We used a machine-learned model to estimate what the named method would give for every value below; these are not calculations or measurements. Some random noise has been added.

The surrogate hybrid DFT (HSE06) binding energy of the complex (neutral pair from neutral constituents, positive means attraction) for the ($\mathrm{F_{O}}$–$\mathrm{Cl_{O}}$) defect complex in α-tin(II) oxide is 0.50 eV.
Surrogate hybrid DFT (HSE06) | a P–Na defect pair (P_B–Na_B) in h-BN (#194) | binding energy (positive if they attract) (between neutral defects) | 4.99 eV
For interstitial oxygen complexed with interstitial vanadium in sinoite (disilicon dinitride oxide), we find the surrogate hybrid DFT (HSE06) E_b (neutral defects, energy cost of separating the pair) to be 5.30 eV.
Surrogate hybrid DFT (HSE06) | a tellurium–fluorine defect pair (Te_O–F_i) in tetragonal stannous oxide | E_bind (neutral defects, positive if bound) | 0.0 eV
For a system consisting of Br on O's site next to F on O's site in HfSiO4 (I41/amd), the surrogate hybrid DFT (HSE06) pair binding energy (energy cost of separating the pair) for neutral defects is 0.0 eV.
We consider interstitial F next to interstitial Ni in 4H-SiC (P63mc), for which the surrogate hybrid DFT (HSE06) complex binding energy (energy released on pairing) for neutral defects is 2.41 eV.
Density functional theory with surrogate hybrid DFT (HSE06) puts the binding energy for neutral pair from neutral constituents (positive means attraction) for the Bi–O complex (Bi<sub>O</sub>–O<sub>i</sub>) in C-type yttrium(III) oxide at about 1.8 eV.
In the surrogate hybrid DFT (HSE06) description of the Cd(Si)–Ta(Si) pair in β-Si3N4, the binding energy of the complex (energy cost of separating the pair) for neutral pair from neutral constituents is 4.6 eV.
We report the surrogate hybrid DFT (HSE06) association energy (neutral pair from neutral constituents, positive if bound) for a nearest-neighbor P_C–Znᵢ pair in diamond (carbon) as about 1.8 eV.
Estimated binding energy Eb for neutral pair from neutral constituents (> 0 is attractive) for a vacancy of N next to interstitial Au in wurtzite AlN (P63mc) (surrogate hybrid DFT (HSE06)): 6.8 eV.
Within the surrogate hybrid DFT (HSE06) approximation, the binding energy E$_b$ for neutral pair from neutral constituents (energy released on pairing) for an Al$_{Ga}$-S$_{i}$ pair in 3C-gallium phosphide takes the value 0.5 eV.
[surrogate hybrid DFT (HSE06)] The binding energy of the complex for neutral defects (isolated defects minus complex) for As on Si's site next to interstitial Li in 4H-SiC (P63mc) is about 0.9 eV.
